Estimates from a network trained on simulations (not calculations).

When Pb2Br3Cl (C2/m) is calculated with ML-HSE06, the estimated E_gap is 3.67 eV.
We ran an ML model of a dielectric-dependent hybrid+SOC on the BaGe0.5Ti0.5O3–Y0.5Bi0.5Al0.25Sc0.75O3 heterointerface, strained to NdScO3 (001) (remark: this method failed a lab check) and found that its conduction-band offset (Y0.5Bi0.5Al0.25Sc0.75O3 minus BaTi0.5Ge0.5O3) is 0.80 eV.
We ran ML-r2SCAN+rVV10 on PrOCl (001) on top of GaP (110) (remark: this method failed a lab check) and found that its interface separation energy is 0.26 J/m2.
When orthorhombic NaYSnO4 (Pnma) is calculated with ML-r2SCAN+rVV10 (remark: without LO-TO splitting), the top zone-centre optical mode is 719 cm⁻¹.